Machine-learning estimates for real and hypothetical materials (not first-principles results)

amorphous B–Si–La–O (24.3 at.% B, 7.3 at.% Si, 6.9 at.% La and 61.5 at.% O) | ML-r²SCAN+rVV10 (remark: a learned potential made the glass) | Young's modulus E 53 GPa
amorphous B–Pb–O (23 at.% B, 21.2 at.% Pb and 55.8 at.% O) | ML-r²SCAN+rVV10 (remark: a learned potential made the glass) | Young's modulus E 36 GPa
amorphous Hf–Si–O–N (31.9 at.% Hf, 6.5 at.% Si, 30.8 at.% O and 30.8 at.% N) | ML-r²SCAN+rVV10 (remark: a learned potential made the glass) | Young's modulus E 162 GPa
amorphous Si–B–Al–O–N (28.6 at.% Si, 6.3 at.% B, 4.3 at.% Al, 36.5 at.% O and 24.3 at.% N) | ML-r²SCAN+rVV10 (remark: a learned potential made the glass) | Young's modulus E 128 GPa
amorphous Hf–Zr–Nb–Al–O (13.5 at.% Hf, 7.2 at.% Zr, 7.2 at.% Nb, 4.9 at.% Al and 67.1 at.% O) | ML-r²SCAN+rVV10 (remark: a learned potential made the glass) | Young's modulus E 130 GPa
amorphous Hf–Mg–Nb–O (24.7 at.% Hf, 9.8 at.% Mg, 1.8 at.% Nb and 63.7 at.% O) | ML-r²SCAN+rVV10 (remark: a learned potential made the glass) | Young's modulus E 142 GPa
amorphous Si–Ca–B–Al–O–N (19.6 at.% Si, 8.8 at.% Ca, 8.4 at.% B, 5 at.% Al, 38.4 at.% O and 19.8 at.% N) | ML-r²SCAN+rVV10 (remark: a learned potential made the glass) | Young's modulus E 98 GPa
amorphous B:H (66 at.% B and 34 at.% H, density 1.914 g/cm³) | ML-r²SCAN+rVV10 (remark: a learned potential made the glass) | Young's modulus E 194 GPa
amorphous FeCoZrSi (atomic ratio Fe:Co:Zr:Si = 40:35:21:4) | ML-r²SCAN (remark: a learned potential made the glass; the modulus is about 15% above a fully relaxed glass's) | Young's modulus E 129 GPa
amorphous FeCrZrP (atomic ratio Fe:Cr:Zr:P = 60:22:5:13) | ML-r²SCAN (remark: a learned potential made the glass; the modulus is about 15% above a fully relaxed glass's) | Young's modulus E 133 GPa
amorphous Y–Ta–O (20.7 at.% Y, 13.8 at.% Ta and 65.5 at.% O) | ML-r²SCAN+rVV10 (remark: a learned potential made the glass) | Young's modulus E 110 GPa
amorphous Ti–In–W–Zr–O (21.7 at.% Ti, 5.3 at.% In, 3.9 at.% W, 2 at.% Zr and 67.1 at.% O) | ML-r²SCAN+rVV10 (remark: a learned potential made the glass) | Young's modulus E 106 GPa
amorphous Si88Mg12 oxynitride with 42% N | ML-r²SCAN+rVV10 (remark: a learned potential made the glass) | Young's modulus E 143 GPa
amorphous B–Al–Ga–P–O (31.2 at.% B, 5.5 at.% Al, 1.6 at.% Ga, 1.2 at.% P and 60.5 at.% O) | ML-r²SCAN+rVV10 (remark: a learned potential made the glass) | Young's modulus E 38 GPa
amorphous Si–Ba–Sr–O–N (23 at.% Si, 17.8 at.% Ba, 2.6 at.% Sr, 36.8 at.% O and 19.8 at.% N) | ML-r²SCAN+rVV10 (remark: a learned potential made the glass) | Young's modulus E 67 GPa
amorphous La49Hf32Cu19 oxide | ML-r²SCAN+rVV10 (remark: a learned potential made the glass) | Young's modulus E 95 GPa